In place of calculations or measurements, all entries below give a machine-learned model's estimate of what the named method would yield. Some random noise has been added.

Our ML-HSE06 estimate of the attachment energy (one extra neutral interstitial joining a neutral cluster, positive if bound) for a vacancy with two N on neighbouring lattice sites in Ge after capturing Nb at an interstitial site is 4.1 eV.
With exchange and correlation described by ML-r2SCAN, the work of separation after relaxation for the Ru(0001)/HfO2(001) (baddeleyite structure) interface after the addition of 0.38 ML of Cl (remark: not checked against measurements) is 0.2 J/m2.
Note on the amorphous Tb2O3/Si(001) interface with substitutional In (remark: an idealized interface; a learned potential made the glass): segregation energy (best interface site versus semiconductor bulk, negative values favour pile-up) with ML-r2SCAN is -0.1 eV.
Q: What is the ML-r2SCAN interfacial work of separation (both surfaces relaxed, impurity retained by the one that binds it more strongly) for W(110) bonded to TiC(110) (rock salt structure) with N at a dose of 6.9e14 cm^-2 in between (remark: not checked against measurements)? A: about 4.07 J/m².
For an added Ni atom on top of the layer adjacent to the Mn adatom in monolayer WS2, the binding energy (neutral pair relative to its separate neutral parts, positive if bound) at the ML-HSE06 level of theory is 1.3 eV.
For Mn at a site normally held by Ge and interstitial S in adjacent positions in the SiGe, ordered as zinc blende (the real alloy is random) lattice, the neutral-pair binding energy expected from ML-HSE06 is about 1.66 eV.
If ML-r2SCAN is used for the In(101)/C-ended W2C(110) (ζ-Fe2N structure) junction incorporating a sheet density of 5.0e14 Cl atoms per cm² (remark: not checked against measurements), the resulting relaxed separation work (lower of the values for leaving the impurity on the film or on the substrate) is 0.31 J/m2.
Going by ML-r2SCAN, the relaxed work of separation for TaN-ended Ta2N(11-21) (ε-Fe2N structure) covered first with Mg impurities at 8.8e14 cm⁻² and then with Ag(111) (remark: not checked against measurements) should be about 2.0 J/m².
Density functional theory with ML-r2SCAN puts the work of separation (relaxed, with the impurity staying on whichever surface gives the lower energy) for olivine-type BeAl2O4(100) covered first with B at an areal density of 7.3 nm^-2 and then with Rh(111) (remark: not checked against measurements) at 2.20 J/m2.
ML-r2SCAN predicts the film-substrate work of separation (including relaxation, with the impurity remaining on the surface where it is more stable) for a film of RuAl(110) on orthorhombic perovskite-type LaScO3(001) with 5.4e14 P atoms per square centimetre at the interface (remark: not checked against measurements) to be about 0.43 J/m2.
Question: For La(111) on rock salt-type TaC(110) with B at 0.86 monolayer coverage where the two meet (remark: this method has passed no lab check, and failed one on pairs that react), what is the relaxed work of separation (impurity left on the energetically preferred surface) in ML-r2SCAN+rVV10? Answer: 3.61 J/m2.
